Surrogate-model predictions

alpha-Al2O3 (R-3c), complex of Cd substituting for Al and Si on the Al sublattice at nearest-neighbour separation by ML-HSE06 (remark: shallow levels aren't counted) => depth of the 0/-2 level below the CBM 0.79 eV
bixbyite In2O3 (Ia-3), Sc substituting for In next to the W-on-In substitution by ML-estimated HSE06 => neutral complex dissociation energy 0.16 eV
ZrN, B on N moving with a neighbouring V_N, rock-salt by surrogate r2SCAN => hopping barrier for long-range diffusion 3.77 eV
GaSb (F-43m), interstitial Ge atoms [0], zinc-blende by ML-estimated r2SCAN => migration barrier 0.63 eV
α-quartz SiO2, complex of aluminum substituting for silicon and yttrium substituting for silicon by estimated HSE06 => binding energy of the pair in charge state 0 1.17 eV
ZnTe (F-43m), I on interstitial sites in the +1 charge state, zinc-blende by surrogate r2SCAN => energy barrier for diffusion (excluding formation) 0.93 eV
β-Ga2O3 (C2/m), complex of an extra, interstitial Be atom and a N_i interstitial by surrogate HSE06 => binding energy associated with Be_i(+2) + N_i(-1) → Be_i–N_i(+1) 2.05 eV
rhombohedral LaAlO3, Sb at a site normally held by La as a nearest neighbour of the B_Al substitutional defect by estimated HSE06 => pair binding energy (B_Al(0) + Sb_La(-2) + 2 e⁻ → B_Al–Sb_La(-4)) 0.41 eV